Machine-learning estimates, not calculations

1. Pm-3m NdHg(100) on Fd-3m LaRh2(100): estimated r²SCAN+rVV10 work of interfacial separation 3.52 J/m^2